ML-r²SCAN gives Sr3Ca2Mg intermetallic (Cmmm) a ρ0λ product of 23.4 ×10⁻¹⁶ Ω m².